Estimates for ideal, clean interfaces

When rutile iridium oxide (110) deposited on tetragonal iron palladium (101) is calculated with ML-predicted r²SCAN+rVV10, the work of separation is 2.86 J m⁻².

We ran ML-predicted r²SCAN+rVV10 on hexagonal nickel nitride (0001) deposited on cubic aluminum phosphide (111)B (remark: this method failed a lab check: work of separation) and found that its work of separation is 3.32 J m⁻².